ML estimates for known or invented materials

rhombohedral HgCdTeSe (R3m), point defect Cr$_\text{Cd}$; ML-r²SCAN+rVV10 with HSE06 band edges (remark: further charges may be stable); (+1/0) thermodynamic transition level above the valence band edge: 0.12 eV
monoclinic SrCaAlSbO$_{6}$ (Pc), point defect V$_\text{Sb}$; ML-r²SCAN with HSE06 band edges (remark: further charges may be stable); (+1/0) thermodynamic transition level above the valence band edge: 1.48 eV
orthorhombic Mg$_{2}$Al$_{2}$O$_{5}$ (Fmmm), point defect V$_\text{O}$; ML-r²SCAN with HSE06 band edges (remark: further charges may be stable); (+1/0) thermodynamic transition level above the valence band edge: 3.81 eV
monoclinic YCuSe$_{2}$ (C2/m), point defect Zr$_\text{Y}$; ML-HSE06 (remark: further charges may be stable); (+1/0) thermodynamic transition level above the valence band edge: 1.28 eV
monoclinic Li$_{3}$Co$_{5}$Ag$_{2}$F$_{20}$ (C2/c), point defect S$_\text{F}$; ML-r²SCAN with HSE06 band edges (remark: further charges may be stable); (+1/0) thermodynamic transition level above the valence band edge: 0.98 eV
monoclinic ScSbS$_{4}$ (P2$_{1}$/c), point defect Te$_\text{Sb}$; ML-r²SCAN with HSE06 band edges (remark: further charges may be stable); (+1/0) thermodynamic transition level above the valence band edge: 0.99 eV
tetragonal InGaAs$_{2}$ (P$\bar{4}$m2), point defect Sn$_\text{In}$; ML-HSE06 (remark: further charges may be stable); (+1/0) thermodynamic transition level above the valence band edge: 0.70 eV
orthorhombic ScAlZn$_{2}$SbN$_{5}$ (Pmc2$_{1}$), point defect Hf$_\text{Sc}$; ML-HSE06 (remark: further charges may be stable); (+1/0) thermodynamic transition level above the valence band edge: 2.62 eV
rhombohedral Al$_{2}$O$_{3}$ (R$\bar{3}$c), point defect S$_\text{O}$; ML-r²SCAN with HSE06 band edges (remark: further charges may be stable); (+1/0) thermodynamic transition level above the valence band edge: 1.82 eV
SrTeSe2 (Pm), Cl on Se's site; ML-r²SCAN+rVV10 with HSE06 band edges (remark: further charges may be stable); (+1/0) thermodynamic transition level above the valence band edge: 0.92 eV
tetragonal BeCdSn$_{2}$As$_{4}$ (I$\bar{4}$), point defect In$_\text{Sn}$; ML-r²SCAN+rVV10 with HSE06 band edges (remark: further charges may be stable); (+1/0) thermodynamic transition level above the valence band edge: 0.01 eV
orthorhombic K$_{2}$HgO$_{2}$ (Pbcn), point defect Ho$_\text{Hg}$; ML-r²SCAN with HSE06 band edges (remark: further charges may be stable; 4f levels left out); (+1/0) thermodynamic transition level above the valence band edge: 2.29 eV
orthorhombic C$_{2}$H$_{14}$N$_{6}$O$_{6}$P$_{2}$Zn (Fdd2), point defect V$_\text{N}$; ML-HSE06 (remark: further charges may be stable); (+1/0) thermodynamic transition level above the valence band edge: 3.17 eV
tetragonal AgMg$_{2}$GaSe$_{4}$ (I$\bar{4}$2m), point defect Cr$_\text{Mg}$; ML-r²SCAN+rVV10 with HSE06 band edges (remark: further charges may be stable); (+1/0) thermodynamic transition level above the valence band edge: 0.74 eV
monoclinic CuZnGaSe$_{3}$ (Cm), point defect Ga$_\text{Zn}$; ML-HSE06 (remark: further charges may be stable); (+1/0) thermodynamic transition level above the valence band edge: 1.20 eV
hexagonal CuAlO$_{2}$ (P6$_{3}$/mmc), point defect Au$_\text{Cu}$; ML-HSE06 (remark: further charges may be stable); (+1/0) thermodynamic transition level above the valence band edge: 0.59 eV
monoclinic InVO$_{2}$(SeO$_{3}$)$_{2}$ (P2$_{1}$/c), point defect In$_\text{i}$; ML-r²SCAN with HSE06 band edges (remark: further charges may be stable); (+1/0) thermodynamic transition level above the valence band edge: 2.46 eV
orthorhombic Na$_{4}$Li$_{4}$PoSb$_{2}$ (Immm), point defect Fe$_\text{Li}$; ML-r²SCAN with HSE06 band edges (remark: further charges may be stable); (+1/0) thermodynamic transition level above the valence band edge: 0.81 eV
rhombohedral KTmSe$_{2}$ (R$\bar{3}$m), point defect K$_\text{i}$; ML-DD-RSH-CAM (remark: further charges may be stable; 4f levels left out); (+1/0) thermodynamic transition level above the valence band edge: 3.38 eV
tetragonal BaCuSF (P4/nmm), point defect Ti$_\text{Cu}$; ML-HSE06 (remark: further charges may be stable); (+1/0) thermodynamic transition level above the valence band edge: 1.69 eV
monoclinic Sr$_{2}$ZnBiP (P2$_{1}$/m), point defect La$_\text{Sr}$; ML-r²SCAN+rVV10 with HSE06 band edges (remark: further charges may be stable); (+1/0) thermodynamic transition level above the valence band edge: 0.75 eV
rhombohedral Na$_{8}$Si$_{7}$O$_{18}$ (R$\bar{3}$m), point defect Cu$_\text{i}$; ML-r²SCAN with HSE06 band edges (remark: further charges may be stable); (+1/0) thermodynamic transition level above the valence band edge: 4.92 eV
Si3N4 (P31c), interstitial Si; ML-DD-RSH-CAM (remark: further charges may be stable); (+1/0) thermodynamic transition level above the valence band edge: 4.57 eV
triclinic C$_{3}$H$_{4}$InN$_{2}$Cl$_{3}$ (P$\bar{1}$), point defect V$_\text{H}$; ML-HSE06 (remark: further charges may be stable); (+1/0) thermodynamic transition level above the valence band edge: 2.88 eV